Machine-learning estimates, not calculations

ML-predicted r2SCAN+rVV10 gives wurtzite-derived Zn2PN3(100) with a monoclinic ZrS3(001) overlayer a work of separation of 0.5 J m-2.
ML-predicted r2SCAN+rVV10 gives Im-3m Cr(100) on P63/mmc Ti3SiC2(0001) a work of separation of 4.7 J m-2.
ML-predicted r2SCAN+rVV10 gives fcc Pd(100) with a rhombohedral Pd20Te7(01-12) overlayer a work of separation of 2.8 J m-2.
ML-predicted r2SCAN+rVV10 gives a film of Ir(111) on Mo5Si3(101) (W5Si3 structure) (remark: this method has passed no lab check, and failed one on pairs that react) a work of separation of 5 J m-2.
ML-predicted r2SCAN+rVV10 gives P63/mmc Nb2AlC(0001) on R-3c LaAlO3(01-12) (remark: this method failed a lab check: work of separation) a work of separation of 1.7 J m-2.
ML-predicted r2SCAN+rVV10 gives orthorhombic Cu3Sn(100) with a hexagonal Pt2Ge(10-11) overlayer a work of separation of 2.5 J m-2.
ML-predicted r2SCAN+rVV10 predicts that hexagonal Cr2AlC(0001) with a body-centered tetragonal In(110) overlayer has a work of separation of 3.1 J m-2.
ML-predicted r2SCAN+rVV10 predicts that R-3c Ti2O3(0001) on P3121 AlPO4(0001) (remark: this method failed a lab check: work of separation) has a work of separation of 2.7 J m-2.
ML-predicted r2SCAN+rVV10 predicts that orthorhombic ScAlN2(110) [wurtzite (10-10)] with an orthorhombic LaYO3(100) overlayer has a work of separation of 2.1 J m-2.
ML-predicted r2SCAN+rVV10 predicts that CsCl-type YbIn(100) with an orthorhombic BaPd(111) overlayer has a work of separation of 1.8 J m-2.
ML-predicted r2SCAN+rVV10 predicts that tetragonal InGaP2(100) [zincblende (110)] with a cubic V3Sb(110) overlayer (remark: this method failed a lab check: work of separation) has a work of separation of 4.1 J m-2.
ML-predicted r2SCAN+rVV10 gives a film of Li(110) on KTaO3(110) (cubic perovskite structure) (remark: this method failed a lab check: a work of adhesion's change between two substrates) a work of separation of 1.4 J m-2.
ML-predicted r2SCAN+rVV10 predicts that orthorhombic CoB(210) with a cubic Co2MnGa(100) overlayer has a work of separation of 4.9 J m-2.